Compound; Functional; Remark; Formation energy [eV atom⁻¹]
melt-quenched amorphous CH (atomic ratio C:H = 84:16, ρ = 2.854 g/cm³); ML-r2SCAN+rVV10; a learned potential made the glass; 0.50
melt-quenched amorphous Se₀.₄₂Ga₀.₃₁Ag₀.₂₇; ML-r2SCAN+rVV10; a learned potential made the glass; -0.35
amorphous Ge6Te84Se10; ML-r2SCAN+rVV10; a learned potential made the glass; 0.10
melt-quenched amorphous Ga₀.₃₆Sb₀.₃₂Se₀.₃₂; ML-r2SCAN+rVV10; a learned potential made the glass; -0.28
melt-quenched amorphous silicon aluminum oxynitride (Si₀.₇Al₀.₃O₀.₈₄₉N₀.₆₆₇); ML-r2SCAN+rVV10; a learned potential made the glass; -2.11
amorphous Fe44Si38Y18; ML-DFT (r2SCAN); a learned potential made the glass; -0.27
melt-quenched amorphous hafnium yttrium oxynitride (Hf₀.₈Y₀.₂O₁.₂₈₉N₀.₄₀₇); ML-r2SCAN+rVV10; a learned potential made the glass; -3.25
amorphous Si75B14Li6Hf5 oxide; ML-r2SCAN+rVV10; a learned potential made the glass; -2.93
melt-quenched amorphous Ta₀.₆₃Bi₀.₂₉Ba₀.₀₈Ox; ML-r2SCAN+rVV10; a learned potential made the glass; -2.69
melt-quenched amorphous hafnium lanthanum aluminum oxynitride (Hf₀.₄₅La₀.₃₇Al₀.₁₈O₀.₇₂₃N₀.₆₆₈); ML-r2SCAN+rVV10; a learned potential made the glass; -2.63
melt-quenched amorphous Ta₀.₉₅Sc₀.₀₅Ox; ML-r2SCAN+rVV10; a learned potential made the glass; -3.06
melt-quenched amorphous silicon magnesium oxynitride (Si₀.₇₂Mg₀.₂₈O₁.₁₈₈N₀.₃₅₅); ML-r2SCAN+rVV10; a learned potential made the glass; -2.49